Surrogate-model predictions

* anatase (titanium(IV) oxide), nitrogen–chlorine defect pair (N_O–Cl_i): ML-HSE E_bind (N_O[5+] + Cl_i[1+] → (N_O-Cl_i)[6+], positive means attraction) -0.03 eV
* monoclinic hafnium(IV) oxide, beryllium–fluorine defect pair (Be_Hf–F_i): ML-HSE E_bind (Fermi energy at the conduction band edge, positive means attraction) 0.06 eV
* monoclinic hafnium zirconate [Pc, no. 7], tungsten–beryllium defect pair (W_Hf–Be_i), alloy in an ordered configuration: ML-predicted HSE E_bind (W_Hf[2+] + Be_i[2+] → (W_Hf-Be_i)[4+], positive means attraction) -0.14 eV
* cubic carbon [Fd-3m, no. 227], vacancy–chromium defect pair (V_C–Cr_i): ML-predicted HSE E_bind (V_C[1-] + Cr_i[1+] → (V_C-Cr_i)[0], positive means attraction) 7.61 eV
* 4H-carborundum, phosphorus on the carbon site complexed with interstitial vanadium: estimated HSE E_bind (P_C[1+] + vanadium_i[2+] → (P_C-vanadium_i)[3+], positive means attraction) -0.75 eV
* quartz (silicon(IV) oxide) [P3_221, no. 154], magnesium–copper defect pair (Mg_Si–Cu_i): ML-estimated HSE (remark: shallow levels aren't counted) (0/1+) charge transition level below the CBM 5.35 eV
* bixbyite diindium trioxide, chromium–copper defect pair (Cr_i–Cu_i): estimated HSE (remark: shallow levels aren't counted) (1+/2+) charge transition level below the CBM 0.54 eV
* wurtzite GaN [P63mc], Y on Ga's site next to interstitial N: surrogate HSE (remark: shallow levels aren't counted) (1+/2+) charge transition level above the VBM 0.46 eV
* beta-Ga2O3 [C2/m], interstitial Ga next to interstitial Ga: ML-HSE (remark: shallow levels aren't counted) (0/2+) charge transition level above the VBM 4.02 eV
* rutile SnO2 [P42/mnm], Lu on Sn's site next to Sb on Sn's site: surrogate HSE (remark: shallow levels aren't counted) (0/1+) charge transition level above the VBM 0.36 eV
* cuprite red copper oxide, beryllium–lithium defect pair (Be_i–Li_i): ML-HSE E_bind (neutral defects, positive means attraction) 0.19 eV
* baddeleyite (zirconium(IV) oxide), fluorine–tungsten defect pair (FO–WZr): surrogate HSE (remark: shallow levels aren't counted) (2-/1-) charge transition level above the VBM 5.14 eV